{"formula": "Cr₃C₂ (001) grown on AlSb (100), coincidence cell 2", "xc": "ML-r2SCAN+rVV10", "remark": "this method failed a lab check", "interfacial work of separation [J/m²]": 2.58}
{"formula": "LaMg₂ (111) grown on Zn₂SnO₄ (101) [spinel (111)]", "xc": "ML-r2SCAN+rVV10", "remark": "this method failed a lab check", "interfacial work of separation [J/m²]": 3.24}
{"formula": "Mg₄Ta₂O₉ (0001) grown on InAs (111)A", "xc": "ML-r2SCAN+rVV10", "remark": "this method failed a lab check", "interfacial work of separation [J/m²]": 0.92}
{"formula": "CaTi₂O₄ (001) grown on Ta₂Ni (110)", "xc": "ML-r2SCAN+rVV10", "remark": "this method failed a lab check", "interfacial work of separation [J/m²]": 3.21}
{"formula": "Pnna GeAsSe(001) on Fm-3m Au(111)", "xc": "ML-r2SCAN+rVV10", "remark": "this method failed a lab check", "interfacial work of separation [J/m²]": 0.75}
{"formula": "HfRu (111) grown on Cu₂O (110)", "xc": "ML-r2SCAN+rVV10", "remark": "this method failed a lab check", "interfacial work of separation [J/m²]": 4.20}
{"formula": "Ir (111) grown on SrMg₂As₂ (0001)", "xc": "ML-r2SCAN+rVV10", "remark": "this method failed a lab check", "interfacial work of separation [J/m²]": 2.01}
{"formula": "P-3m1 Ta2C(0001) on F-43m InP(100)", "xc": "ML-r2SCAN+rVV10", "remark": "this method failed a lab check", "interfacial work of separation [J/m²]": 3.68}
{"formula": "Ir (100) grown on BaMg₂As₂ (0001)", "xc": "ML-r2SCAN+rVV10", "remark": "this method failed a lab check", "interfacial work of separation [J/m²]": 2.56}
{"formula": "PdF₄ (010) grown on GeS (100)", "xc": "ML-r2SCAN+rVV10", "remark": "this method failed a lab check", "interfacial work of separation [J/m²]": 1.79}
{"formula": "TaNi₃ (010) grown on ZrRu (100), coincidence cell 4", "xc": "ML-r2SCAN+rVV10", "remark": "this method failed a lab check", "interfacial work of separation [J/m²]": 4.98}
{"formula": "Ba₃SnO (110) grown on ZnAl₂O₄ (110), coincidence cell 2", "xc": "ML-r2SCAN+rVV10", "remark": "this method failed a lab check", "interfacial work of separation [J/m²]": 1.37}
{"formula": "PtO₂ (110) grown on AuSn (10-11)", "xc": "ML-r2SCAN+rVV10", "remark": "this method failed a lab check", "interfacial work of separation [J/m²]": 2.35}
{"formula": "trigonal SiO₂ (10-10) grown on AgCl (110)", "xc": "ML-r2SCAN+rVV10", "remark": "this method failed a lab check", "interfacial work of separation [J/m²]": 1.51}
{"formula": "InSbS₃ (001) grown on ZnO (11-20)", "xc": "ML-r2SCAN+rVV10", "remark": "this method failed a lab check", "interfacial work of separation [J/m²]": 0.55}
{"formula": "Na (110) grown on Zr₃O (11-23), coincidence cell 2", "xc": "ML-r2SCAN+rVV10", "remark": "this method failed a lab check", "interfacial work of separation [J/m²]": 1.13}
{"formula": "Bi₂Te₂Se (0001) grown on InGaO₃ (11-20)", "xc": "ML-r2SCAN+rVV10", "remark": "this method failed a lab check", "interfacial work of separation [J/m²]": 0.43}
{"formula": "PdTe (10-10) grown on SrCaGe (001)", "xc": "ML-r2SCAN+rVV10", "remark": "this method failed a lab check", "interfacial work of separation [J/m²]": 1.53}
{"formula": "BiGaO₃ (010) grown on RbLuSe₂ (0001)", "xc": "ML-r2SCAN+rVV10", "remark": "this method failed a lab check", "interfacial work of separation [J/m²]": 0.82}
{"formula": "Ge₂Sb₂Te₅ (0001) grown on BiGaO₃ (001)", "xc": "ML-r2SCAN+rVV10", "remark": "this method failed a lab check", "interfacial work of separation [J/m²]": 0.33}
{"formula": "TbN (100) grown on Yb (100)", "xc": "ML-r2SCAN+rVV10", "remark": "this method failed a lab check", "interfacial work of separation [J/m²]": 1.34}
{"formula": "Sn (100) grown on trigonal Si₃N₄ (10-10)", "xc": "ML-r2SCAN+rVV10", "remark": "this method failed a lab check", "interfacial work of separation [J/m²]": 1.53}
{"formula": "Pt₂B (0001) grown on TiC (100)", "xc": "ML-r2SCAN+rVV10", "remark": "this method failed a lab check", "interfacial work of separation [J/m²]": 3.01}
{"formula": "Fm-3m HfN(100) on Fm-3m Ca(100)", "xc": "ML-r2SCAN+rVV10", "remark": "this method failed a lab check", "interfacial work of separation [J/m²]": 1.18}